an ML model of a learned potential predicts that amorphous 78.8SiO₂–17.6Ta₂O₅–3.6Sc₂O₃ (mol%) has a density (d) of 3.67 g cm⁻³.

ML-r2SCAN+rVV10 predicts that Fm-3m PbS(100) on Fm-3m TiN(100) (remark: this method failed a lab check) has an ideal work of separation of 0.83 J/m².

ML-r2SCAN+rVV10 gives a (022̄1) slab of Pb₃O₂(OH)₂ (space group R3c) an ionisation energy of 5.18 eV.

ML-HSE06 + spin-orbit coupling gives an Au/AlAs heterostructure on a (001) GaAs substrate (remark: this method failed a lab check) an E_v(Au) - E_v(AlAs) of 0.27 eV.

ML-r2SCAN+U predicts that C₁₈H₁₈N₄O₄ (space group P1̄) (at 300 K) has a k_L (no isotope scattering) of 1.81 W/m·K.

ML-DFT (r2SCAN) gives Y4NSeS2 (space group P2/m) a modulus of rigidity of 64 GPa.

ML-DFT (r2SCAN) gives Ni₄Ge₃Si (space group P2₁/m) a modulus of rigidity of 74 GPa.

ML-r2SCAN+rVV10 with HSE06 band edges gives tetragonal Ba₂HfS₄(001) on orthorhombic GeSe(001) an E_v(Ba₂HfS₄) - E_v(GeSe) of -1.18 eV.